Surrogate-model predictions

MgO (space group Fm-3m), Li on Mg's site next to interstitial vanadium (V, which isn't a vacancy) / surrogate HSE06 / pairing energy (> 0 is attractive) for Fermi energy at mid-gap 1.36 eV
baddeleyite-type HfO2, interstitial Cu atom adjacent to an interstitial Li atom / ML-estimated HSE06 (remark: shallow levels aren't counted) / charge-state transition level (3+/2+) under the CBM 3.58 eV
ZnTe (space group F-43m), Si on Zn's site next to interstitial Zn / surrogate HSE06 (remark: shallow levels aren't counted) / charge-state transition level (4+/2+) under the CBM 2.09 eV
GeO2 (space group P3_121), migration of the Mo interstitial, α-quartz, neutral charge state / ML-predicted HSE06 / migration barrier 1.51 eV
zircon-type HfSiO4, Fe-for-Hf substitution adjacent to a La-for-Si substitution / surrogate HSE06 (remark: shallow levels aren't counted) / charge-state transition level (+/0) referenced to the VBM 0.98 eV
wurtzite AlN, Fe-for-Al substitution adjacent to a Zn-for-Al substitution / ML-predicted HSE06 / pairing energy (> 0 is attractive) for Fe_Al^{0} + Zn_Al^{-} → (Fe_Al-Zn_Al)^{-} 0.09 eV
hexagonal La2O3 (space group P-3m1), C on La's site next to Te on O's site / ML-estimated HSE06 (remark: shallow levels aren't counted) / charge-state transition level (5+/3+) referenced to the VBM 1.3 eV
bixbyite Y2O3, Sc-for-Y substitution adjacent to the O vacancy / ML-HSE06 / pairing energy (> 0 is attractive) for Sc_Y^{-} + V_O^{-} → (Sc_Y-V_O)^{2-} 0.09 eV
2H-MoS2 (space group P63/mmc), Nb on Mo's site next to a vacancy of Mo / estimated HSE06 / pairing energy (> 0 is attractive) for Nb_Mo^{-} + V_Mo^{0} → (Nb_Mo-V_Mo)^{-} 0.21 eV
rhombohedral AlLaO3, Ca-for-Al substitution adjacent to a Ge-for-La substitution / estimated HSE06 / pairing energy (> 0 is attractive) for Ca_Al^{+} + Ge_La^{+} → (Ca_Al-Ge_La)^{2+} 0.96 eV
2H-WS2 (space group P63/mmc), O on S's site next to interstitial Li / ML-predicted HSE06 / pairing energy (> 0 is attractive) for Fermi energy at mid-gap 0.06 eV
diamond cubic Si (space group Fd-3m), Ag at a substitutional site adjacent to Ag at a substitutional site / ML-HSE06 / pairing energy (> 0 is attractive) for Fermi energy at mid-gap 1.71 eV
rutile SnO2, Lu-for-Sn substitution adjacent to a N-for-O substitution / estimated HSE06 / pairing energy (> 0 is attractive) for Lu_Sn^{-} + N_O^{4+} → (Lu_Sn-N_O)^{3+} 2.1 eV
ZnS (space group F-43m), La migration by the interstitial mechanism, zinc-blende, charge +3 / ML-predicted r2SCAN / migration barrier 1.29 eV
CdTe (cadmium telluride) (space group F-43m), V_Cd-mediated Mn_Cd diffusion, zinc-blende, 3- charge state / estimated r2SCAN / migration barrier 1.13 eV
C (space group Fd-3m), Be on C's site next to Se on C's site / estimated HSE06 / pairing energy (> 0 is attractive) for neutral pair from neutral constituents 8.11 eV
wurtzite BeO, Si-for-O substitution adjacent to an Y-for-Be substitution / ML-estimated HSE06 / pairing energy (> 0 is attractive) for Si_O^{4+} + Y_Be^{+} → (Si_O-Y_Be)^{5+} -0.84 eV
monoclinic ZrO2 (space group P21/c), Ge on Zr's site next to Si on O's site / surrogate HSE06 / pairing energy (> 0 is attractive) for Ge_Zr^{0} + Si_O^{6+} → (Ge_Zr-Si_O)^{6+} 1.46 eV
CuAu-I ordered InGaAs2 (space group P-4m2), Fe on Ga's site next to Sc on Ga's site, an ordered alloy / ML-predicted HSE06 / pairing energy (> 0 is attractive) for Fermi energy at mid-gap 0.05 eV
In2O3 (indium oxide) (space group Ia-3), migration of the N interstitial, bixbyite, 1+ charge state / ML-estimated r2SCAN / migration barrier 1.55 eV
sapphire (Al2O3), Hf-for-Al substitution adjacent to a Ta-for-Al substitution / surrogate HSE06 / pairing energy (> 0 is attractive) for Hf_Al^{+} + Ta_Al^{2+} → (Hf_Al-Ta_Al)^{3+} -0.76 eV
SiC (space group F-43m), La migration by the vacancy mechanism, 3C, on Si's site, paired with a vacancy of Si, charge +3 / surrogate r2SCAN / migration barrier 5.91 eV
zincblende InP, Al-for-In substitution adjacent to a Ga-for-P substitution / ML-predicted HSE06 (remark: shallow levels aren't counted) / charge-state transition level (0/-) referenced to the VBM 0.89 eV
zinc-blende AlAs (space group F-43m), O on As's site next to a vacancy of As / ML-HSE06 / pairing energy (> 0 is attractive) for O_As^{+} + V_As^{-} → (O_As-V_As)^{0} 1.22 eV
cubic Sc2O3, Mn-for-Sc substitution adjacent to a Zn-for-Sc substitution / estimated HSE06 / pairing energy (> 0 is attractive) for Mn_Sc^{+} + Zn_Sc^{-} → (Mn_Sc-Zn_Sc)^{0} 0.55 eV
Ga2O3 (gallium oxide) (space group C2/m), V_Ga-mediated Sr_Ga diffusion, β-phase, 4- charge state / estimated HSE06 / migration barrier 2.36 eV
α-quartz SiO2 (space group P3_221), Fe-for-Si substitution adjacent to a N-for-O substitution / ML-estimated HSE06 / pairing energy (> 0 is attractive) for neutral pair from neutral constituents 1.44 eV
cubic BAs (space group F-43m), W-for-B substitution adjacent to the B vacancy / ML-HSE06 / pairing energy (> 0 is attractive) for W_B^{0} + V_B^{2-} → (W_B-V_B)^{2-} 1.88 eV
cubic GaAs, S-for-As substitution adjacent to an interstitial Co atom / estimated HSE06 (remark: shallow levels aren't counted) / charge-state transition level (2+/0) under the CBM 0.2 eV
β-Si3N4, B-for-Si substitution adjacent to a Li-for-Si substitution / surrogate HSE06 / pairing energy (> 0 is attractive) for Fermi energy at the valence band edge 1.2 eV
sinoite (Si2N2O), P-for-Si substitution adjacent to a W-for-Si substitution / ML-HSE06 (remark: shallow levels aren't counted) / charge-state transition level (2-/3-) under the CBM 0.56 eV
α-SnO (space group P4/nmm), Al on Sn's site next to Mg on Sn's site / ML-predicted HSE06 / pairing energy (> 0 is attractive) for Al_Sn^{-} + Mg_Sn^{0} → (Al_Sn-Mg_Sn)^{-} 0.29 eV